compound & space group & case & method & result \\
\hline
C$_{17}$H$_{14}$S & P$\bar{1}$, triclinic & - & ML-r2SCAN+rVV10 shifted to the HSE06 gap & photon energy hν at the 10 per micron onset of direct absorption 3.3 eV \\
C$_{13}$H$_{12}$I$_{2}$O$_{5}$ & P$\bar{1}$, triclinic & - & ML-r2SCAN+rVV10 & cohesion energy 4.8 eV/atom \\
Na$_{3}$Ni$_{2}$V$_{3}$ & Cmcm, orthorhombic & - & ML-DFT (r2SCAN) & electronic DOS g(E$_{F}$) 0.52 per eV per atom \\
Ti$_{5}$BeSb$_{3}$ & P6$_{3}$/mcm, hexagonal & - & ML-DFT (r2SCAN) & CIELAB lightness L* 75 \\
BeS & F-43m & As on S's site & ML-r2SCAN, against HSE06's band edges & distance of the deepest charge transition level from the closer band edge 1.8 eV \\
Sn2AlSi & Pmn21 & - & ML-DFT (r2SCAN) & lowest-energy plasmon 15 eV \\
Sr$_{3}$Ga$_{2}$Ni$_{4}$ & C2/m, monoclinic & - & ML-DFT (r2SCAN) & minimum unscreened plasma energy over polarizations 1.8 eV \\
HgMnGeO$_{4}$ & Pnma, orthorhombic & T/K = 300 & ML-r2SCAN+U & median heat-carrier speed 2.0 km/s \\